Estimates, from a fitted model

ML-estimated lattice thermal conductivity κ_L [W/(m K)]
Cu3SiP7: 5.6
Sc₂FeSeS₅: 4.12
Cs₄(GeSe₅)₃: 0.65
Sb(CaSe)₃: 1.77
Nb₀.₈₅CoSb₀.₈As₀.₂: 4.07
CaAg7Sb3: 0.401
RhNi₀.₈₉Co₀.₁₁Sb: 3.09
P4/nmm CaDySeO: 4.65